Surrogate-model predictions

Within ML-estimated hybrid DFT (HSE06), a complex of an I substitutional on O and a Be substitutional on Al in α-alumina (remark: shallow levels aren't counted) is found to have an E(0/−2) - E_VBM of 7.77 eV.

C on O's site next to Ti on Mg's site in MgO (space group Fm-3m) was studied in ML-estimated hybrid DFT (HSE06) (remark: shallow levels aren't counted), where its E(+4/+2) - E_VBM equals 1.33 eV.